# Surrogate-model predictions for possibly hypothetical materials

* Lu3Zn/a-Al2O3: ML-DFT-r2SCAN (remark: a learned potential made the glass) rigid work of separation 3.99 J m-2
* crystalline Ni3Tc on amorphous Al2O3 with 7 O/nm² between them: ML-DFT-r2SCAN (remark: a learned potential made the glass) rigid work of separation 1.84 J m-2
* Mo3Bi/a-HfO2: ML-DFT-r2SCAN (remark: a learned potential made the glass) rigid work of separation 0.52 J m-2
* largely disordered ScCa/a-HfO2, with 2 interfacial O atoms per nm²: ML-DFT-r2SCAN (remark: a learned potential made the glass) rigid work of separation 3.91 J m-2
* Mg3La/a-HfO2, with 7 interfacial O atoms per nm²: ML-DFT-r2SCAN (remark: a learned potential made the glass) rigid work of separation 3.24 J m-2
* crystalline Mg3Ir/a-ZrO2, with 4.5 interfacial O atoms per nm²: ML-DFT-r2SCAN (remark: a learned potential made the glass) rigid work of separation 3.75 J m-2
* Mo3Ti/a-HfO2: ML-DFT-r2SCAN (remark: a learned potential made the glass) rigid work of separation 3.06 J m-2
* AuBe on amorphous SiO2: ML-DFT-r2SCAN (remark: a learned potential made the glass) rigid work of separation 1.13 J m-2
* Sc3Re/a-SiO2: ML-DFT-r2SCAN (remark: a learned potential made the glass) rigid work of separation 3.29 J m-2
* crystalline Sc3CdN4/a-Al2O3: ML-DFT-r2SCAN (remark: a learned potential made the glass) rigid work of separation 2.52 J m-2
* ReCo on amorphous Al2O3: ML-DFT-r2SCAN (remark: a learned potential made the glass) rigid work of separation 1.93 J m-2
* PtRh/a-Al2O3, with 4.5 interfacial O atoms per nm²: ML-DFT-r2SCAN (remark: a learned potential made the glass) rigid work of separation 1.64 J m-2
* crystalline Mo3OsNb4/a-Al2O3: ML-DFT-r2SCAN (remark: a learned potential made the glass) rigid work of separation 2.67 J m-2
* crystalline Ca/a-Al2O3: ML-DFT-r2SCAN (remark: a learned potential made the glass) rigid work of separation 3.02 J m-2
* Sc/a-Al2O3: ML-DFT-r2SCAN (remark: a learned potential made the glass) rigid work of separation 4.60 J m-2
* crystalline Zr3WC4/a-HfO2, with 7 interfacial O atoms per nm²: ML-DFT-r2SCAN (remark: a learned potential made the glass) rigid work of separation 2.47 J m-2